These calculated values have been blurred a little, so none is exact.

The predicted segregation energy per defect for a (21-30) grain boundary in ruthenium doped interstitially with carbon at position 1, using approximate r2SCAN (VASP, on a learned potential's structure, coarse mesh), is -1.9 eV.
[approximate r2SCAN (Ansatz, mesh ang: 32)] The segregation energy per defect for Co Σ11(113) with P_Co at the tight GB site is -0.25 eV.
With the approximate r2SCAN+rVV10 (VASP, on a learned potential's structure, cutoff ev: 450, mesh ang: 32) functional, the segregation energy per defect for a Σ13(510) grain boundary in Cu, second form, with its tight atom taken out works out to -1.39 eV.
Q: What is the approximate DFT-r2SCAN segregation energy per defect for a Σ5(210) grain boundary in Cu with S at interstitial site 3 and substitutional C at the tight site (2-fold supercell)? A: about -0.4 eV.
We report the approximate DFT-r2SCAN segregation energy per defect for a (10-11) grain boundary in Ru with O in hole 1, in a 3-fold cell as -0.2 eV.
[approximate DFT-r2SCAN] The segregation energy per defect for the W Σ3(112) GB with interstitial F (site 1), interstitial P (site 3) and substitutional S (tight site) in a 3× supercell is -0.81 eV.
Modelling a Σ13(510) boundary in copper decorated with carbon at interstitial void 2 with approximate DFT-r2SCAN, one finds that the segregation energy per defect is -1.0 eV.
Method: approximate r2SCAN (VASP, on a learned potential's structure, mesh ang: 32); property: segregation energy per defect; structure: a Σ13(510) boundary in tungsten decorated with boron at interstitial void 1; value: -4.53 eV.
Applied to a (11-21) grain boundary in Ru with S in hole 1, approximate r2SCAN (VASP, on a learned potential's structure, cutoff ev: 450, mesh ang: 32, semicore: True) gives the segregation energy per defect as about -0.62 eV.
